Estimates for ideal, clean interfaces

SrMg(100)/YNi2(111) interface by surrogate r²SCAN+rVV10 → interfacial work of separation 2.51 J/m2
NbRh3(111)/RuGa2(001) interface by surrogate r²SCAN+rVV10 (remark: this method failed a lab check: work of separation) → interfacial work of separation 4.65 J/m2
Bi2O2Te(101)/InVO4(010) interface by surrogate r²SCAN+rVV10 → interfacial work of separation 0.6 J/m2
Ni3Sn4(100)/HgF2(110) interface by surrogate r²SCAN+rVV10 (remark: this method failed a lab check: work of separation) → interfacial work of separation 2.29 J/m2
NbAs2(10-1)/Ti8C5(01-12) interface by surrogate r²SCAN+rVV10 → interfacial work of separation 2.44 J/m2
Al(111) on TiC(001) (rock salt structure) by surrogate r²SCAN+rVV10 (remark: this method has passed no lab check, and failed one on pairs that react) → interfacial work of separation 2.04 J/m2
BiFeO3(11-20)/rhombohedral LaAlO3(11-20) interface by surrogate r²SCAN+rVV10 → interfacial work of separation 3.34 J/m2
Fe(110) on Si-terminated Mo3Si(110) (A15 structure) by surrogate r²SCAN+rVV10 (remark: this method has passed no lab check, and failed one on pairs that react) → interfacial work of separation 4.16 J/m2
Ni2B(101)/orthorhombic CsPbBr3(010) interface by surrogate r²SCAN+rVV10 (remark: this method failed a lab check: work of separation) → interfacial work of separation 1.17 J/m2
R-3m Bi4Se3(0001) on Pnma Co2Si(101) by surrogate r²SCAN+rVV10 → interfacial work of separation 1.72 J/m2
La(001) on S-terminated Ti2SC(0001) (211 MAX structure) by surrogate r²SCAN+rVV10 (remark: this method has passed no lab check, and failed one on pairs that react) → interfacial work of separation 2.78 J/m2
HgIn(10-14)/Sr2In2O5(100) interface by surrogate r²SCAN+rVV10 (remark: this method failed a lab check: work of separation) → interfacial work of separation 1.95 J/m2
Pm-3m HoRh(111) on P4mm BaTiO3(100) by surrogate r²SCAN+rVV10 (remark: this method failed a lab check: work of separation) → interfacial work of separation 2.58 J/m2
1T'-MoTe2(001)/NiGe(101) interface by surrogate r²SCAN+rVV10 → interfacial work of separation 1.06 J/m2
Pm-3m YbPd(110) on Fm-3m Co(111) by surrogate r²SCAN+rVV10 → interfacial work of separation 2.55 J/m2
Sn(100)/Nb2Se3(10-1) interface by surrogate r²SCAN+rVV10 → interfacial work of separation 0.54 J/m2